Compound; Space group; Method; Bulk modulus [GPa]
Sc4AlN3; P6_3/mmc; ML-DFT-r2SCAN; 150